# Surrogate-model predictions for possibly hypothetical materials (not first-principles results)

ML-r2SCAN+rVV10 gives Pb2O3 in Cmcm a me* of 0.6 m_e.
ML-r2SCAN meta-GGA predicts that Sb2(WO4)3 in R-3c has a me* of 4 m_e.
ML-r2SCAN+rVV10 gives Mg8In6Si5Sn3P22 in P-1 a me* of 0.5 m_e.
ML-r2SCAN+rVV10 predicts that BaSrZnTe3 in I4mm has a me* of 0.4 m_e.
ML-r2SCAN+rVV10 predicts that Ge16H12Mn3N2O16 in P-1 has a me* of 1.6 m_e.
ML-r2SCAN+rVV10 gives La2Se2S in Cmc21 a me* of 0.6 m_e.
ML-r2SCAN+rVV10 gives Sr2B2S5 in P1 a me* of 1.7 m_e.
ML-r2SCAN meta-GGA gives CsLiSeO3·2H2O in Cm a me* of 1.4 m_e.